# A fitted model's guesses for known or invented materials (not calculations)

ML-DFT-r2SCAN run on amorphous B0.38Y0.34Si0.28O1.384N0.171 (remark: a learned potential made the glass) finished: static dielectric constant = 9
ML-DFT-r2SCAN run on amorphous Te51In22Ba16Sn11 oxide (remark: a learned potential made the glass) finished: static dielectric constant = 15
ML-DFT-r2SCAN run on amorphous Si0.7Ti0.3O1.825N0.117 (remark: a learned potential made the glass) finished: static dielectric constant = 6.7
ML-DFT-r2SCAN run on amorphous In66W22Ga12 oxide (remark: a learned potential made the glass) finished: static dielectric constant = 16
ML-DFT-r2SCAN run on amorphous (HfO2)0.414(Sc2O3)0.149(ZrO2)0.276(SiO2)0.161 (remark: a learned potential made the glass) finished: static dielectric constant = 18
ML-DFT-r2SCAN run on amorphous (Al2O3)0.201(SiO2)0.377(CaO)0.325(B2O3)0.097 (remark: a learned potential made the glass) finished: static dielectric constant = 7.2
ML-DFT-r2SCAN run on amorphous Ga36Sn27Co24In13 oxide (remark: a learned potential made the glass) finished: static dielectric constant = 14
ML-DFT-r2SCAN run on amorphous W0.52Zr0.21Al0.2Si0.07O0.991N0.952 (remark: a learned potential made the glass) finished: static dielectric constant = 18
ML-DFT-r2SCAN run on amorphous (Ta2O5)0.302(Nb2O5)0.286(SiO2)0.286(ZrO2)0.127 (remark: a learned potential made the glass) finished: static dielectric constant = 16
ML-DFT-r2SCAN run on amorphous Ge33In8Se59 (remark: a learned potential made the glass) finished: static dielectric constant = 15
ML-DFT-r2SCAN run on amorphous (TiO2)0.7(ZrO2)0.3 (remark: a learned potential made the glass) finished: static dielectric constant = 29
ML-DFT-r2SCAN run on amorphous BTiSiAlOx (B:Ti:Si:Al = 67:16:12:5) (remark: a learned potential made the glass) finished: static dielectric constant = 5.1
ML-DFT-r2SCAN run on amorphous (TiO2)0.448(GeO2)0.402(Ta2O5)0.149 (remark: a learned potential made the glass) finished: static dielectric constant = 15
ML-DFT-r2SCAN run on amorphous Ge28As26Sb14S32 (at.%) (remark: a learned potential made the glass) finished: static dielectric constant = 18
ML-DFT-r2SCAN run on amorphous In58Ca25Sn17 oxide (remark: a learned potential made the glass) finished: static dielectric constant = 15
ML-DFT-r2SCAN run on amorphous (Al2O3)0.82(P2O5)0.18 (remark: a learned potential made the glass) finished: static dielectric constant = 7.1
ML-DFT-r2SCAN run on amorphous As89N11 at 2.503 g/cm³ (remark: a learned potential made the glass) finished: static dielectric constant = 19
ML-DFT-r2SCAN run on amorphous Ga8B51N16H25 (at.%, 2.484 g/cm3) (remark: a learned potential made the glass) finished: static dielectric constant = 11
ML-DFT-r2SCAN run on amorphous (MgO)0.378(ZnO)0.278(SnO2)0.233(Ga2O3)0.111 (remark: a learned potential made the glass) finished: static dielectric constant = 12
ML-DFT-r2SCAN run on amorphous (In2O3)0.402(Ga2O3)0.196(Al2O3)0.187(SnO2)0.214 (remark: a learned potential made the glass) finished: static dielectric constant = 13
ML-DFT-r2SCAN run on amorphous Sb66Te15S19 (at.%) (remark: a learned potential made the glass) finished: static dielectric constant = 42
ML-DFT-r2SCAN run on amorphous (ZnO)0.592(WO3)0.257(Ga2O3)0.117(SiO2)0.034 (remark: a learned potential made the glass) finished: static dielectric constant = 12
ML-DFT-r2SCAN run on amorphous Al0.47Zr0.31Hf0.13Y0.09O0.705N0.677 (remark: a learned potential made the glass) finished: static dielectric constant = 18
ML-DFT-r2SCAN run on amorphous Si57N28C15 (2.741 g/cm3) (remark: a learned potential made the glass) finished: static dielectric constant = 13